Crystal  Space group  System  Functional  Formation energy without structural relaxation [eV]
B1 F3 Mg3 O3  #176  neutral missing magnesium atom, Mg-rich limit  ML-r²SCAN  12
Ba3 Mg1 O12 Ti4  #107  neutral missing magnesium atom, Mg-rich limit  ML-r²SCAN  10
Sr3Sc(AlS3)3  Pccn  neutral Sr vacancy, Sr-rich  ML-r²SCAN  8
Mo4GeO7  I212121  neutral Ge vacancy, Ge-rich  ML-r²SCAN  3.4
Ge1 O5 Y2  #15  neutral missing oxygen atom, O-rich limit  ML-r²SCAN  5.0
Ca6 Cl21 F7 Ge4 Sr2  #2  neutral missing strontium atom, Sr-rich limit  ML-r²SCAN  10
Ag2 S4 Sn1 Sr1  #121  neutral missing strontium atom, Sr-rich limit  ML-r2SCAN+rVV10  6
Ba3 In2 P4  #58  neutral missing barium atom, Ba-rich limit  ML-r2SCAN+rVV10  5
C1 In1 Mn1 Mo1  #164  neutral missing indium atom, In-rich limit  ML-r²SCAN  1.5
Ra4La2Cu6O13  Fmmm  neutral La vacancy, La-rich  ML-r²SCAN  13
Al7 B3  #186  neutral missing aluminum atom, Al-rich limit  ML-r²SCAN  1.4
Ag3 Al1 S7 Tl1 U1  #36  neutral missing sulfur atom, S-rich limit  ML-r²SCAN  2.0
Ba1 Ni1 P2  #63  neutral missing barium atom, Ba-rich limit  ML-r²SCAN  4.4
Y2Ga2Bi2TeO8  Pmn21  neutral Te vacancy, Te-rich  ML-r²SCAN  3.6
SrCo2Ge2  I4/mmm  neutral Ge vacancy, Ge-rich  ML-r²SCAN  3.1
Ni2H24C32S5N4O5  P-1  neutral O vacancy, O-rich  ML-r²SCAN  5
Cd1 Cu2 Ge1 S3 Se1  #8  neutral missing selenium atom, Se-rich limit  ML-r²SCAN  3.1
La1 Ni1 S2  #123  neutral missing nickel atom, Ni-rich limit  ML-r2SCAN+U  0.5
ordered CaMg0.5Zn0.5Bi2  #119  neutral missing bismuth atom, Bi-rich limit  ML-r2SCAN+rVV10  1.1
S1 Sb2 Se2  #160  neutral missing sulfur atom, S-rich limit  ML-r2SCAN+rVV10  1.9
Au1 Sb2 Sn3  #71  neutral missing tin atom, Sn-rich limit  ML-r²SCAN  0.8
Au2 Fe3 In16 Pd2  #161  neutral missing iron atom, Fe-rich limit  ML-r²SCAN  0.6
La2Y3Se3O17  C2/c  neutral La vacancy, La-rich  ML-r²SCAN  16
Ra1 Se2 Si1 Te1  #62  neutral missing radium atom, Ra-rich limit  ML-r2SCAN+rVV10  7
Zr2NiAl3  R-3m  neutral Ni vacancy, Ni-rich  ML-r²SCAN  2.4
Mg3 Sb2  #157  neutral missing antimony atom, Sb-rich limit  ML-r2SCAN+rVV10  3.3
Al1 As3 B18 Sb1  #166  neutral missing boron atom, B-rich limit  ML-r²SCAN  4.4
Al4 Fe5 N3 O2  #115  neutral missing iron atom, Fe-rich limit  ML-r²SCAN  0.8
Er2PtSi3  P63/mmc  neutral Si vacancy, Si-rich  ML-r²SCAN  1.9
C14H12Co3N2O12  #2  neutral missing carbon atom, C-rich limit  ML-r²SCAN  7
C3 Sr1  #12  neutral missing carbon atom, C-rich limit  ML-r²SCAN  3.6
NaHgAs  P4/nmm  neutral Na vacancy, Na-rich  ML-r²SCAN  1.9